Predictions of a model fitted to DFT for real and hypothetical materials (not first-principles results).

Crystal; Symmetry; Method; Q_LSP (−ε′/ε″) at 633 nm
MgMn3; P4mm; ML-r2SCAN; 0.14
In3AgGe3I; P-3; ML-r2SCAN; 0.03
Y4CuLa; P21/m; ML-r2SCAN; 0.17
Zn7La2Ga2; C2/m; ML-r2SCAN; 0.12
Zr2Ru12Ga7; P-3; ML-r2SCAN; 0.04
Mg5Al5Ag3Au3; I4/mcm; ML-r2SCAN; 0.66
CoMg3; I4/mmm; ML-r2SCAN; 0.10
Sc20Co3Ag4Pd12Rh; P4/mmm; ML-r2SCAN; 0.39
La3Nb4Ga7; C2; ML-r2SCAN; 0.01
Y6HgS8; Fm-3m; ML-r2SCAN; 0.01
Hf2Ru3Ge; R-3m; ML-r2SCAN; 0.08
TiPdZnAl; Pmmm; ML-r2SCAN; 0.14